Surrogate-model predictions

ML-estimated r2SCAN+rVV10 gives C15 HfMo$_2$(100) grown on cubic Fe(110) a work of separation of 4.44 J m⁻².
ML-estimated r2SCAN+rVV10 gives I4/mmm In(001) on C2/m TaAs2(20-1) a work of separation of 1.53 J m⁻².
ML-estimated r2SCAN+rVV10 gives monoclinic TiS$_3$(10$\bar{1}$) grown on tetragonal InGaAs$_2$(100) [zincblende (110)] a work of separation of 0.34 J m⁻².
ML-estimated r2SCAN+rVV10 predicts that α-Ga(100) grown on hexagonal Ru$_7$B$_3$(0001) has a work of separation of 4.04 J m⁻².
ML-estimated r2SCAN+rVV10 gives tetragonal Ti$_5$Se$_4$(100) grown on tetragonal WSi$_2$(001) a work of separation of 1.16 J m⁻².
ML-estimated r2SCAN+rVV10 predicts that hexagonal Nb$_2$GaC(0001) grown on tetragonal Pt$_3$Ge(211) has a work of separation of 5.13 J m⁻².
ML-estimated r2SCAN+rVV10 gives Pmmn Ag3Sn(021) on P63/mmc Ti(10-10) a work of separation of 3.27 J m⁻².
ML-estimated r2SCAN+rVV10 gives orthorhombic PtGe(101) grown on hexagonal VP(10$\bar{1}$0) a work of separation of 2.09 J m⁻².
ML-estimated r2SCAN+rVV10 predicts that hexagonal Zr(10$\bar{1}$0) grown on tetragonal Fe$_2$B(001) has a work of separation of 4.24 J m⁻².
ML-estimated r2SCAN+rVV10 predicts that tetragonal Nb$_4$O$_5$(100) grown on cation-ordered rock-salt Li$_3$NbO$_4$(110) (remark: this method failed a lab check: work of separation) has a work of separation of 1.69 J m⁻².
ML-estimated r2SCAN+rVV10 gives a film of tetragonal Sr4P2O (101) on hexagonal BaNiO3 (10-10) a work of separation of 1.31 J m⁻².
ML-estimated r2SCAN+rVV10 gives bcc Mo(100) grown on cubic LaTe(100) a work of separation of 2.53 J m⁻².
ML-estimated r2SCAN+rVV10 predicts that bcc Cs(110) grown on rock-salt LiI(100) (remark: this method failed a lab check: work of separation) has a work of separation of 0.38 J m⁻².
ML-estimated r2SCAN+rVV10 predicts that hexagonal BN(0001) grown on cubic ScPdSb(110) has a work of separation of 0.37 J m⁻².
ML-estimated r2SCAN+rVV10 predicts that rhombohedral MnTiO$_3$(01$\bar{1}$2) grown on antifluorite K$_2$S(110) has a work of separation of 0.7 J m⁻².
ML-estimated r2SCAN+rVV10 predicts that tetragonal Ta$_3$B$_2$(100) grown on hexagonal FeSn(10$\bar{1}$0) has a work of separation of 2.98 J m⁻².
ML-estimated r2SCAN+rVV10 gives Pa-3 MgTe2(100) on P41212 SiO2(001) a work of separation of 1.76 J m⁻².
ML-estimated r2SCAN+rVV10 gives P63/mmc Be(0001) on R-3m LiRhO2(10-14) (remark: this method failed a lab check: work of separation) a work of separation of 2.56 J m⁻².
ML-estimated r2SCAN+rVV10 predicts that Zn(0001) on Al-ended Ta2AlC(0001) (211 MAX structure) (remark: this method has passed no lab check, and failed one on pairs that react) has a work of separation of 1.98 J m⁻².
ML-estimated r2SCAN+rVV10 predicts that Fm-3m Ni(100) on Pm-3m HfRu(111) has a work of separation of 4.18 J m⁻².
ML-estimated r2SCAN+rVV10 predicts that tetragonal Nb$_5$Te$_4$(100) grown on bcc Na(110) has a work of separation of 0.48 J m⁻².
ML-estimated r2SCAN+rVV10 predicts that bcc Ta(100) grown on orthorhombic Ag$_2$GeO$_3$(001) (remark: this method failed a lab check: work of separation) has a work of separation of 3.4 J m⁻².
ML-estimated r2SCAN+rVV10 predicts that the B-terminated MgB$_2$(0001)/Bi(0001) interface (remark: this method has passed no lab check, and failed one on pairs that react) has a work of separation of 1.38 J m⁻².
ML-estimated r2SCAN+rVV10 predicts that MAX-phase Ti$_2$GaN(10$\bar{1}$1) grown on cubic LaSe(100) has a work of separation of 1.49 J m⁻².
ML-estimated r2SCAN+rVV10 gives Hf(0001) on TiC(110) (rock salt structure) (remark: this method has passed no lab check, and failed one on pairs that react) a work of separation of 4.94 J m⁻².
ML-estimated r2SCAN+rVV10 predicts that the BaO-terminated BaSnO$_3$(001)/Cu$_3$Au(111) interface (remark: this method failed a lab check: a work of adhesion's change between two substrates) has a work of separation of 0.87 J m⁻².
ML-estimated r2SCAN+rVV10 gives hexagonal ZnO(0001)B grown on cubic BAs(111)B a work of separation of 2.16 J m⁻².
ML-estimated r2SCAN+rVV10 gives hexagonal LaGa$_2$(0001) grown on monoclinic InTaO$_4$(110) (remark: this method failed a lab check: work of separation) a work of separation of 3.2 J m⁻².
ML-estimated r2SCAN+rVV10 predicts that rhombohedral IrF$_3$(0001) grown on hexagonal MoS$_2$(0001) has a work of separation of 0.65 J m⁻².
ML-estimated r2SCAN+rVV10 predicts that CsCl-type TmTl(111) grown on cubic Ir(100) has a work of separation of 4.14 J m⁻².
ML-estimated r2SCAN+rVV10 gives cubic AgBr(100) grown on orthorhombic FeP$_2$(010) a work of separation of 0.73 J m⁻².
ML-estimated r2SCAN+rVV10 predicts that Al(111) on Ta-ended TaN(10−11) (tungsten carbide structure) (remark: this method has passed no lab check, and failed one on pairs that react) has a work of separation of 3.41 J m⁻².